| formula | space group | system | theory | remark | result |
|---|---|---|---|---|---|
| HfNbTi | C2/m, #12 | - | ML-r2SCAN meta-GGA | - | bare plasma frequency ωpl 3.5 eV |
| Ni₅SbTi | Immm, #71 | - | ML-r2SCAN meta-GGA | - | estimated energy gap 0.0 eV |
| stack with Zr oxide between amorphous SiO₂ and amorphous HfO₂ at a coverage of 10.9×10¹⁴ cations/cm² | - | - | ML-r2SCAN meta-GGA | a learned potential made the glass; this method failed a lab check; the HfO2 is largely crystalline | threshold-voltage change (ΔVTH) -0.09 V |
| Pna2₁ ZnCl₂(010)/I4/mmm Ca₄Sb₂O(001) heterojunction | - | - | ML-r²SCAN+rVV10 with HSE06 band edges | - | Ev(ZnCl₂) - Ev(Ca₄Sb₂O) -3.7 eV |
| SiNiPt4 | Cmmm | - | ML-r2SCAN meta-GGA | - | shear modulus of elasticity 79 GPa |
| amorphous Sb22P5Ba73 | - | - | ML-r²SCAN+rVV10 | a learned potential made the glass | elastic modulus 21 GPa |
| crystalline SiWC2 on amorphous HfO2 | - | - | ML-r2SCAN meta-GGA | a learned potential made the glass; this method failed a lab check | eWF 4.2 eV |
| Nb3Al2Te5 | I-43m | Te vacancy | ML-HSE06 hybrid DFT | further charges may be stable | (1+/0) charge transition level above the VBM 0.5 eV |
| AgNbZr₂ (102) | P4/mmm, #123 | - | ML-r²SCAN+rVV10 | - | E_vac − EF 4.2 eV |
| R3̄c Al₂O₃(011̄2) grown on I4̄2d CuAlS₂(101) | - | - | ML-r²SCAN+rVV10 | this method failed a lab check | work of separation per unit area 1.0 J/m² |
| GeIn₂S₄Te | Pnma, #62 | - | ML-r²SCANh | - | static dielectric constant ε0 12 |
| BL ThTe₃ | - | - | ML-r²SCAN+rVV10 | this method failed a lab check | separation energy per unit area 0.29 J/m² |